Estimates for ideal, clean interfaces

CaF2 (110) (fluorite type) with a Fe (110) overlayer
functional: ML-predicted r²SCAN+rVV10
remark: this method failed a lab check: a work of adhesion's change between two substrates
work of separation: 0.58 J/m²

P63/mcm Zr5Al3C(0001) on I4/mmm Pa(110)
functional: ML-predicted r²SCAN+rVV10
work of separation: 3.68 J/m²

WSi2 (001) (I4/mmm)/Si2CN4 (100) (Aea2) interface
functional: ML-predicted r²SCAN+rVV10
remark: this method failed a lab check: work of separation
work of separation: 1.88 J/m²

K3Sb (10-10) (P63/mmc)/Sr2B2O5 (100) (P21/c) interface
functional: ML-predicted r²SCAN+rVV10
work of separation: 0.38 J/m²

I4/mmm Gd2BiO2(001) on Pnma Ba3GeO(010)
functional: ML-predicted r²SCAN+rVV10
remark: this method failed a lab check: work of separation
work of separation: 1.2 J/m²

NbB2 (10-11) (P6/mmm)/Nb3Sn (110) (Pm-3n) interface
functional: ML-predicted r²SCAN+rVV10
work of separation: 4.4 J/m²

LiI (110) (Fm-3m)/RbLuSe2 (10-14) (R-3m) interface
functional: ML-predicted r²SCAN+rVV10
work of separation: 0.45 J/m²

W2C (101) (Pbcn)/HfS2 (0001) (P-3m1) interface
functional: ML-predicted r²SCAN+rVV10
remark: this method failed a lab check: work of separation
work of separation: 1.73 J/m²

Fd-3m YRh2(111) on R-3m CdCN2(01-12)
functional: ML-predicted r²SCAN+rVV10
remark: this method failed a lab check: work of separation
work of separation: 1.64 J/m²

SiC (110) (zinc blende structure) with an AgMg (110) overlayer
functional: ML-predicted r²SCAN+rVV10
remark: this method failed its lab check
work of separation: 2.02 J/m²

YGa2 (0001) (P6/mmm)/TbVO4 (100) (I41/amd) interface
functional: ML-predicted r²SCAN+rVV10
remark: this method failed a lab check: work of separation
work of separation: 2.34 J/m²

TbZn (110) (Pm-3m)/YbHg (100) (Pm-3m) interface
functional: ML-predicted r²SCAN+rVV10
work of separation: 2.06 J/m²

S-terminated Ti2SC (0001) (211 MAX type) with an Ag (001) overlayer
functional: ML-predicted r²SCAN+rVV10
remark: this method has passed no lab check, and failed one on pairs that react
work of separation: 1.63 J/m²

I4/m Ti5Te4(100) on P-4m2 InGaAs2(112) [zincblende (110)]
functional: ML-predicted r²SCAN+rVV10
remark: this method failed a lab check: work of separation
work of separation: 0.39 J/m²

Nb (110) (Im-3m)/Rb2PtCl6 (111) (Fm-3m) interface
functional: ML-predicted r²SCAN+rVV10
remark: this method failed a lab check: work of separation
work of separation: 2.06 J/m²

Ca(001) on Mo2N(100) (anti-anatase structure)
functional: ML-predicted r²SCAN+rVV10
remark: this method has passed no lab check, and failed one on pairs that react
work of separation: 1.86 J/m²

Mg (0001) (P63/mmc)/CoAl (110) (Pm-3m) interface
functional: ML-predicted r²SCAN+rVV10
work of separation: 2.33 J/m²

F-43m TaRuSb(100) on Fm-3m CoO(100)
functional: ML-predicted r²SCAN+rVV10
work of separation: 1.63 J/m²

PtTe (0001) (R-3m)/YSi2 (10-11) (P6/mmm) interface
functional: ML-predicted r²SCAN+rVV10
work of separation: 0.79 J/m²

Ba2ZrO4 (001) (I4/mmm)/PbSe (100) (Fm-3m) interface
functional: ML-predicted r²SCAN+rVV10
work of separation: 0.9 J/m²

CaO (100) (Fm-3m)/KMgF3 (110) (Pm-3m) interface
functional: ML-predicted r²SCAN+rVV10
work of separation: 0.53 J/m²

Ta2Si (101) (I4/mcm)/CuBSe2 (101) (I-42d) interface
functional: ML-predicted r²SCAN+rVV10
remark: this method failed a lab check: work of separation
work of separation: 2.39 J/m²

AlN (11−20) (wurtzite type) with a Ca (111) overlayer
functional: ML-predicted r²SCAN+rVV10
remark: this method failed its lab check
work of separation: 1.92 J/m²

Si3N4 (10−10) (β-silicon nitride structure) with a Pt3Sn (111) overlayer
functional: ML-predicted r²SCAN+rVV10
remark: this method failed its lab check
work of separation: 2.15 J/m²

Pm-3m MgAg(111) on Fm-3m LaH2(111)
functional: ML-predicted r²SCAN+rVV10
work of separation: 1.38 J/m²

Ta6S (100) (C2/c)/YAg (110) (Pm-3m) interface
functional: ML-predicted r²SCAN+rVV10
work of separation: 2.6 J/m²

IrGe4 (0001) (P3121)/WS2 (0001) (P63/mmc) interface
functional: ML-predicted r²SCAN+rVV10
remark: this method failed a lab check: work of separation
work of separation: 0.57 J/m²

CrSb (10-10) (P63/mmc)/Ru (0001) (P63/mmc) interface
functional: ML-predicted r²SCAN+rVV10
work of separation: 3.08 J/m²

Sr (10-10) (P63/mmc)/Ir3Si4 (100) (Pnma) interface
functional: ML-predicted r²SCAN+rVV10
work of separation: 2.3 J/m²

NiSi2 (111) (fluorite type) with a CuZn (110) overlayer
functional: ML-predicted r²SCAN+rVV10
remark: this method has passed no lab check, and failed one on pairs that react
work of separation: 2.46 J/m²

Sr2NI (10-14) (R-3m)/Ag2BaS2 (10-11) (P-3m1) interface
functional: ML-predicted r²SCAN+rVV10
work of separation: 0.76 J/m²

LaRu2 (100) (Fd-3m)/HfSiS (001) (P4/nmm) interface
functional: ML-predicted r²SCAN+rVV10
work of separation: 1.77 J/m²